Rough figures, taken from calculations and perturbed at random.

For the electron Schottky barrier shift ΔφBn of B for Si in plane 3 (site 4, with 4 Si as neighbours) at a contact of amorphous Ti0.50Si0.50 on Si, sample 14, approximate HSE06 + spin-orbit coupling yields about 0.31 eV.
The approximate r²SCAN (VASP, relaxed) value of the electron Schottky barrier shift ΔφBn for the P-on-Si defect in atomic layer 3 (site 4, next to 4 Si atoms) of the Si/amorphous Ti0.50Si0.50 junction, sample 14 is about 0.0 eV.
Entry for the B-on-Si defect in atomic layer 3 (site 1, next to 4 Si atoms) of the Si/amorphous Co0.50Si0.50 junction, sample 3: approximate HSE06 + spin-orbit coupling electron Schottky barrier shift ΔφBn = 0.50 eV.
Our approximate r²SCAN (VASP, relaxed) estimate of the electron Schottky barrier shift ΔφBn for Sb substituting for Si on the film side of the interface between Si and amorphous Ti0.50Si0.50 (sample 23, site 5, coordinated by 6 Ti and 2 Si) is 0.0 eV.
